Values estimated by a neural network for materials that may not exist (not first-principles results).

[ML-HSEsol] BeZn3Se4 (#121) (remark: without LO-TO splitting): highest phonon wavenumber at q = 0 (without LO–TO splitting) = 484 cm⁻¹